Neural-network predictions for materials that may not exist

Formula; Method; Remark; Total dielectric constant (electronic + ionic)
(SiO2)0.71(MgO)0.18(ZrO2)0.11 glass; ML-DFT-r2SCAN; a learned potential made the glass; 6.00